Estimated by a model fitted to DFT

1. HfGeO$_4$(001)/Ca(001) interface: ML-r2SCAN+rVV10 (remark: this method failed a lab check: a work of adhesion's change between two substrates) W$_{sep}$ 2.8 J m⁻²
2. P42/mnm IrO2(101) on Pnma Ca2Sn(100): ML-r2SCAN+rVV10 (remark: this method failed a lab check: work of separation) W$_{sep}$ 2.4 J m⁻²